tetragonal CsNaSe (cesium sodium selenide) (space group P4/nmm, No. 129) | ML-r2SCAN+rVV10 | electron band mass 0.28 m_0
triclinic RbHgCaBr$_{4}$ (rubidium mercury calcium bromide) (space group P$\bar{1}$, No. 2) | ML-r2SCAN+rVV10 | electron band mass 1.28 m_0
monoclinic Ce$_{2}$ScMoO$_{6}$ (cerium scandium molybdenum oxide) (space group P2$_{1}$/c, No. 14) | ML-r2SCAN+U | electron band mass 10.9 m_0
rhombohedral AlW$_{4}$O$_{8}$ (aluminum tungsten oxide) (space group R3, No. 146) | ML-DFT (r2SCAN) | electron band mass 8.7 m_0
orthorhombic Y$_{3}$RuO$_{7}$ (yttrium ruthenium oxide) (space group Cmcm, No. 63) | ML-DFT (r2SCAN) | electron band mass 1.98 m_0
NiSnO3 (space group R-3) | ML-DFT (r2SCAN) | electron band mass 0.29 m_0
triclinic Cs$_{3}$Rb$_{3}$At$_{2}$Br$_{4}$ (space group P$\bar{1}$, No. 2) | ML-r2SCAN+rVV10 | electron band mass 0.36 m_0
BaBe2H6 (space group C2/c) | ML-DFT (r2SCAN) | electron band mass 0.75 m_0